{"compound": "tetragonal InGaAs₂(100) [zincblende (110)] on top of tetragonal SnO₂(100)", "method": "ML-r2SCAN+rVV10", "remark": "this method failed a lab check", "work of separation W_sep [J/m^2]": 0.94}
{"compound": "Li₃Hg₂In₃Te₈", "space_group": "No. 15", "method": "ML-DFT-r2SCAN", "E_f [eV/atom]": -0.62}
{"compound": "amorphous H53C40O4Si3 at 1.916 g/cm³", "method": "ML-r2SCAN+rVV10", "remark": "a learned potential made the glass", "Young modulus [GPa]": 97}
{"compound": "Hf₆Sn₂C₅", "space_group": "No. 166", "system": "carbon diffusion via vacancies, path: the easiest", "method": "ML-r2SCAN on a learned potential's paths", "activation barrier for hopping [eV]": 3.38}
{"compound": "Ta4V2AuTe", "space_group": "Cmcm", "method": "ML-DFT-r2SCAN", "predicted bandgap energy [eV]": 0.00}
{"compound": "a-Nb₀.₆Hf₀.₄O₂.₃/GaN", "method": "ML-r2SCAN with hybrid band edges", "remark": "a learned potential made the glass; this method failed a lab check", "electron barrier height [eV]": 0.98}
{"compound": "KHfPS₅", "space_group": "No. 2", "method": "ML-r2SCAN+rVV10", "mh* [mₑ]": 2.59}
{"compound": "B3 magnesium telluride", "system": "tellurium-site gallium", "method": "ML-DD-RSH-CAM", "remark": "further charges may be stable", "(0/-) defect level above the top of the valence band [eV]": 2.39}
{"compound": "amorphous Al₀.₇₁Si₀.₂Ba₀.₀₇Nb₀.₀₂O₁.₃₁₆N₀.₁₇₉", "method": "ML-r2SCAN with HSE06's shift", "remark": "a learned potential made the glass; this method failed a lab check", "predicted optical band gap (Tauc) [eV]": 4.93}
{"compound": "Co/GaN(10-10) Schottky junction", "method": "ML-r2SCAN with HSE06 band edges", "remark": "this method failed a lab check", "electron Schottky barrier [eV]": 1.22}
{"compound": "amorphous Lu₀.₅₈Zr₀.₄₂O₁.₁N₀.₄₀₇", "method": "ML-r2SCAN with HSE06's shift", "remark": "a learned potential made the glass; this method failed a lab check", "predicted optical band gap (Tauc) [eV]": 3.54}
{"compound": "CaPdF6", "space_group": "R-3", "method": "ML-DFT-r2SCAN", "static εr": 5.09}
{"compound": "ScAu/AlAs(001) Schottky junction", "method": "ML-DFT-r2SCAN", "interfacial energy [J/m^2]": 0.20}
{"compound": "YAg5Te4", "space_group": "P-1", "method": "ML-r2SCAN+rVV10", "mh* [mₑ]": 0.42}
{"compound": "cubic Fe₄N(100) on top of rhombohedral CaPdF₆(01-12)", "method": "ML-r2SCAN+rVV10", "remark": "this method failed a lab check", "work of separation W_sep [J/m^2]": 3.99}
{"compound": "AlLi₄N₂S", "space_group": "No. 187", "method": "ML-DFT-r2SCAN", "modulus of rigidity (G) [GPa]": 51}
{"compound": "Mg4Ti3N4", "space_group": "P-3m1", "system": "(0001) surface", "method": "an ML model of the study of adsorption in HSE06+D4 (starting from r2SCAN's structures)", "HSE06-D4 adsorption energy of OH [eV]": -2.12}
{"compound": "ScPtSn(10-12) surface", "space_group": "No. 190", "method": "ML-r2SCAN+rVV10", "WF [eV]": 4.04}
{"compound": "NdPO4", "space_group": "I41/a", "system": "(114) surface", "method": "ML-DFT-r2SCAN", "E_surf [J/m^2]": 0.95}
{"compound": "C₁₁H₁₂ClSeO₄", "space_group": "No. 2", "method": "ML-r2SCAN+rVV10", "mh* [mₑ]": 6.8}
{"compound": "stannite-type copper magnesium tin sulfide", "system": "tin-site titanium", "method": "ML-DD-RSH-CAM", "remark": "further charges may be stable", "(0/-) defect level above the top of the valence band [eV]": 1.69}
{"compound": "amorphous Si66N19Zr15 oxynitride with 68% N", "method": "ML-r2SCAN+rVV10", "remark": "a learned potential made the glass", "density [g/cc]": 3.68}
{"compound": "PbBi₁₄TcTe₈P₁₂", "space_group": "No. 8", "method": "ML-r2SCAN+rVV10", "bulk modulus B0 [GPa]": 36.6}
{"compound": "Os(0001) on Li2SiO3(100) (lithium metasilicate structure)", "method": "ML-r2SCAN+rVV10 with HSE06 band edges", "electron Schottky barrier [eV]": 3.75}